the PbTi0.5Sn0.5O3–BaTi0.75Zr0.25O3 heterointerface, coherently strained to (001)-oriented PbHf0.75Ti0.25O3 was studied in an ML model of a dielectric-dependent hybrid + spin-orbit coupling (remark: this method failed a lab check), where its hole barrier from the first layer into the second equals 0.7 eV. a (101)-oriented tetragonal In1 Ru4 Ta3 surface (P4/mmm) was studied in ML-r2SCAN+rVV10, where its work function equals 4.3 eV. VB2O4 (P21/c) was studied in ML-r2SCAN+U, where its estimated band gap equals 2.9 eV. Within ML-r²SCAN, In3Pb on amorphous ZrO2 (remark: a learned potential made the glass) is found to have a unrelaxed work of separation of 0.4 J/m². Within ML-r2SCAN+rVV10, 2L-InBr3 (remark: this method failed a lab check) is found to have a work of separation of 0.18 J/m². melt-quenched amorphous Se52Ge29Si12S7 was studied in ML-HSE (remark: a learned potential made the glass), where its estimated gap without tail states equals 2.3 eV. ZrNi3 on c-BN(001) was studied in ML-r2SCAN with HSE06 band edges (remark: this method failed a lab check), where its electron barrier equals 3.6 eV. A neutral O vacancy (V_O) in rhombohedral Cd1 Ga2 O6 Sn1 (R3) (O-rich chemical potentials) was studied in ML-r²SCAN, where its defect formation energy equals 4.1 eV.